Surrogate-model predictions

Formula & Functional & Remark & Result \\
\hline
Pm-3m LaPd3(110) on R-3m Ti8C5(01-15) & ML-predicted r²SCAN+rVV10 & - & work per unit area to separate the interface into two free surfaces 3.47 J m⁻² \\
P21/m ZrTe3(001) on F-43m NbFeSb(100) & ML-predicted r²SCAN+rVV10 & this method failed a lab check: work of separation & work per unit area to separate the interface into two free surfaces 1.59 J m⁻² \\
P6$_{3}$/mcm Ti$_{5}$Si$_{3}$(10-11)/Pm-3m TiRu(110) & ML-predicted r²SCAN+rVV10 & - & work per unit area to separate the interface into two free surfaces 4.06 J m⁻² \\
interface between Ni(111) and CoSi(001) & ML-predicted r²SCAN+rVV10 & this method has passed no lab check, and failed one on pairs that react & reversible work per unit area to separate the interface into two free surfaces 3.96 J m⁻² \\
Im-3m Na(110)/I-42d CuGaTe$_{2}$(110) & ML-predicted r²SCAN+rVV10 & this method failed a lab check: work of separation & work per unit area to separate the interface into two free surfaces 1.09 J m⁻² \\
Pnma MoGe$_{2}$(100)/Fddd TiGe$_{2}$(010) & ML-predicted r²SCAN+rVV10 & - & work per unit area to separate the interface into two free surfaces 2.38 J m⁻² \\
Fd-3m ZnCr2O4(100) on F-43m LiAlSi(100) & ML-predicted r²SCAN+rVV10 & - & work per unit area to separate the interface into two free surfaces 3.06 J m⁻² \\
Pnma PdSi(011)/P4/mmm MnGa(001) & ML-predicted r²SCAN+rVV10 & - & work per unit area to separate the interface into two free surfaces 3.08 J m⁻² \\